non-crystalline Si0.41Al0.33Sc0.2Hf0.06O1.583N0.101 / ML-r2SCAN (remark: a learned potential made the glass) / formation energy: -3.02 eV/atom
non-crystalline 59.2SnO2–24.6Ga2O3–16.2In2O3 (mol%) / ML-r2SCAN (remark: a learned potential made the glass) / static dielectric constant: 14.1
Zr3O [Pmma], (6 0 1) surface / ML-r2SCAN / surface energy: 1.89 J/m2
GeTaS2 [R-3m], (0001) surface / ML-r2SCAN / surface energy: 0.21 J/m2
Ba3NI3 [C2/m] / ML-HSE06 / electronic permittivity: 4.11
GaAs (110) (F-43m) with a ZrSe2 (0001) (P-3m1) overlayer / ML-r²SCAN+rVV10 with HSE06 band edges / valence offset (film less substrate): -0.55 eV
Si (100)–Nb3Te interface / ML-r²SCAN with HSE06 band edges (remark: this method failed a lab check) / electron barrier: 0.40 eV
Ag2C4N2H3BrCl [P-1] / ML-r²SCAN+rVV10 / hole mass: 2.73 m_e
TiN (100) (Fm-3m) grown on SrIn2O4 (100) (Pnma) / ML-r²SCAN+rVV10 (remark: this method failed a lab check) / work of separation: 1.99 J/m²
non-crystalline 51.9HfO2–24.4La2O3–23.7Sc2O3 (mol%) / ML-r²SCAN+rVV10 (remark: a learned potential made the glass) / Young's modulus: 114 GPa
YLu2Ag3S6 [I-4m2], (116) surface / ML-r2SCAN / surface energy: 0.56 J/m2
C2H3K2O5P [P2_1/c], diffusion of interstitial C, ion charge: 2, path: the easiest / ML-HSE06 on a learned potential's paths / migration barrier: 0.67 eV
SrTiO3–NaTaxSb1−xO3 (x = 0.5) heterointerface, (001) orientation, at the in-plane lattice constant of NdScO3 / an ML model of a dielectric-dependent hybrid with spin–orbit coupling (remark: this method failed a lab check) / hole barrier from the first layer into the second: 0.77 eV
Tb2WO6 [Aea2], (1 0 0) surface, from the bulk band edges / ML-r2SCAN (remark: 4f levels left out) / ionization energy: 6.52 eV
AlSr/amorphous Al2O3 interface / ML-r2SCAN (remark: a learned potential made the glass) / unrelaxed work of separation: 1.93 J/m²
CuFe2GaTe4 [I-42m] / ML-HSE06 / estimated band gap: 1.58 eV